Machine-learning estimates, not calculations

| crystal | symmetry | case | functional | result |
|---|---|---|---|---|
| low quartz (silicon dioxide) | - | O-site Br neighboring Si-site Y (Br_O–Y_Si) | surrogate HSE06 | binding energy of the complex (Br_O^{1-} + Y_Si^{1-} ⇌ (Br_O-Y_Si)^{2-}, positive = bound) 0.09 eV |
| HfZrO4 | Pc | Sr on Hf's site next to interstitial Cr, an ordered alloy | ML-estimated HSE06 | binding energy of the complex (Sr_Hf^{2-} + Cr_i^{0} ⇌ (Sr_Hf-Cr_i)^{2-}, positive = bound) 0.38 eV |
| monoclinic hafnium dioxide | - | O-site Br neighboring Hf-site Sc (Br_O–Sc_Hf) | surrogate HSE06 | binding energy of the complex (Br_O^{1+} + Sc_Hf^{1-} ⇌ (Br_O-Sc_Hf)^{0}, positive = bound) 0.72 eV |
| β-gallia | - | interstitial K atom neighboring interstitial O (K_i–O_i) | ML-HSE06 | binding energy of the complex (Fermi level at the host's own trapped hole's level, positive = bound) -0.12 eV |
| GaN (gallium(III) nitride) | - | Ga-site Mo neighboring an interstitial Mn atom (Mo_Ga–Mn_i) | ML-estimated HSE06 | binding energy of the complex (neutral defects, positive = bound) 1.13 eV |
| α-quartz GeO2 | P3121 | C on O's site next to Ta on Ge's site | ML-predicted HSE06 | binding energy of the complex (C_O^{1-} + Ta_Ge^{1+} ⇌ (C_O-Ta_Ge)^{0}, positive = bound) 1.33 eV |
| GaAs (gallium(III) arsenide) | - | Ga-site Ca neighboring Ga-site Y (Ca_Ga–Y_Ga) | ML-HSE06 | binding energy of the complex (Fermi energy at the conduction band edge, positive = bound) -0.07 eV |
| alpha-stannous oxide | - | Sn-site Ag neighboring Sn-site Cu (Ag_Sn–Cu_Sn) | surrogate HSE06 | binding energy of the complex (neutral defects, positive = bound) 0.53 eV |
| InGaZnO4 (indium gallium zinc oxide) | #10 | Zn-site Sn neighboring In-site Zr (Sn_Zn–Zr_In), long-range-ordered alloy | ML-predicted HSE06 | binding energy of the complex (neutral defects, positive = bound) -0.19 eV |
| 4H-carborundum | #186 | Si-site Mg neighboring an interstitial F atom (Mg_Si–F_i) | estimated HSE06 | binding energy of the complex (Mg_Si^{0} + F_i^{1+} ⇌ (Mg_Si-F_i)^{1+}, positive = bound) 1.86 eV |
| monoclinic zirconium oxide | #14 | O-site N neighboring O-site P (N_O–P_O) | ML-HSE06 | binding energy of the complex (neutral defects, positive = bound) 2.46 eV |
| h-boron nitride | - | B-site Hf neighboring B-site Mg (Hf_B–Mg_B) | surrogate HSE06 | binding energy of the complex (Hf_B^{1+} + Mg_B^{1+} ⇌ (Hf_B-Mg_B)^{2+}, positive = bound) 0.57 eV |
| zircon-type hafnium orthosilicate | - | Hf-site Mg neighboring interstitial O (Mg_Hf–O_i) | ML-HSE06 | binding energy of the complex (Fermi energy at the valence band edge, positive = bound) 1.31 eV |
| wurtzite AlN | P63mc | interstitial C next to interstitial Ni | ML-HSE06 | binding energy of the complex (C_i^{1+} + Ni_i^{1+} ⇌ (C_i-Ni_i)^{2+}, positive = bound) 0.43 eV |
| 2H-molybdenum(IV) sulfide | #194 | S-site N neighboring S-site Te (N_S–Te_S) | surrogate HSE06 | binding energy of the complex (N_S^{1-} + Te_S^{0} ⇌ (N_S-Te_S)^{1-}, positive = bound) 0.21 eV |
| bixbyite In2O3 | Ia-3 | S on O's site next to interstitial O | surrogate HSE06 | binding energy of the complex (S_O^{0} + O_i^{0} ⇌ (S_O-O_i)^{0}, positive = bound) 0.95 eV |